Machine-learning estimates, not calculations

Calculations on the first-neighbour pair formed by the Cu_i defect and a single O interstitial in monoclinic HfO2 with estimated HSE06 (remark: shallow levels aren't counted) yield a ε(-1/-3) referenced to the valence band edge of 5.25 eV.
Calculations on a complex of Ni at an interstitial site and vanadium at an interstitial site in Si with surrogate HSE06 yield an association energy (neutral defects, isolated defects minus complex) of 0.42 eV.
With ML-predicted HSE06, we obtain for La in place of one Ga atom next to Mg in place of one In atom in CuAu-type InGaAs2 (an ordered alloy) a defect-pair binding energy for La_Ga(0) + Mg_In(-1) → La_Ga–Mg_In(-1) of 0.04 eV.
With surrogate HSE06, we obtain for one Sr atom in place of a host Y atom and the O vacancy on neighbouring sites in bixbyite Y2O3 a binding energy of the pair in charge state +1 of 0.89 eV.
Calculations on a single B atom replacing Zn in the first coordination shell of interstitial Co in zinc-blende ZnSe with surrogate HSE06 (remark: shallow levels aren't counted) yield a ε(+3/+2) above the valence band maximum of 0.05 eV.
Calculations on diffusing As interstitials [+1] in zinc-blende ZnS with ML-predicted r2SCAN yield a migration barrier of 0.78 eV.
Calculations on interstitial vanadium diffusion in gallium arsenide (+3 charge state) with ML-predicted r²SCAN yield a migration barrier of 1.3 eV.
With ML-predicted HSE06, we obtain for an Ag-for-C substitution complexed with vanadium at an interstitial site in 4H-CSi a complex binding energy (E_F at midgap, energy cost of separating the pair) of 3.01 eV.
Calculations on K(C) diffusing via V(C) in the -1 charge state in diamond with ML-predicted HSE06 yield a long-range migration barrier of 8.44 eV.
With surrogate HSE06, we obtain for gold in place of one germanium atom next to zinc on the silicon site in zinc-blende SiGe (an ordered alloy) a binding energy for all-neutral constituents of 1.12 eV.
Calculations on the S_N-Y_B pair in hexagonal BN with ML-HSE06 yield a binding energy with the Fermi level at the conduction band's bottom of 1.73 eV.
Calculations on the In_Sr-V_Sr complex in tetragonal SrTiO3 with ML-estimated HSE06 (remark: shallow levels aren't counted) yield a transition level above valence band (+1/-1) of 0.64 eV.
With surrogate HSE06, we obtain for Zn substituting for Al next to S substituting for O in sapphire (Al2O3) (remark: shallow levels aren't counted) an energy of the +3/+1 transition above the valence band top of 1.39 eV.
Calculations on W on the Al sublattice paired with the Hf_Al substitutional defect at nearest-neighbour distance in wurtzite AlN in P63mc with ML-predicted HSE06 (remark: shallow levels aren't counted) yield a +3/+2 ionization level above the VBM of 1.83 eV.
With ML-estimated HSE06, we obtain for Li at a Ge site next to Sn in place of one Ge atom in tetragonal GeO2 a E_B (neutral) of 0.27 eV.
With surrogate HSE06, we obtain for a complex of magnesium replacing a silicon atom and substitutional sodium on the silicon sublattice in α-quartz SiO2 a binding energy for Mg_Si(0) + Na_Si(+1) → Mg_Si–Na_Si(+1) of 4.1 eV.